Estimated by a model fitted to DFT

surrogate r2SCAN gives P migration by the interstitial mechanism in SiC (space group F-43m) (3C, charge -1) a rate-limiting migration barrier of 1.54 eV. surrogate HSE06 predicts that the Hf-on-O substitution paired with one La atom in place of a host Hf atom at nearest-neighbour distance in monoclinic HfO2 has a Fermi-level-dependent binding energy at the conduction band's bottom of 0.15 eV. ML-HSE06 predicts that the Ga_Al-N_O complex in corundum (Al2O3) has a binding energy of the +1 complex of 0.21 eV. ML-estimated HSE06 gives the 1NN complex of a single F interstitial with the Co_i defect in Si-I a binding energy of the neutral pair of 1.57 eV. ML-HSE06 predicts that a vacancy left by a missing Ga atom directly beside one Ni atom in an interstitial position in beta-Ga2O3 (space group C2/m) has a neutral-state association energy of 6.32 eV.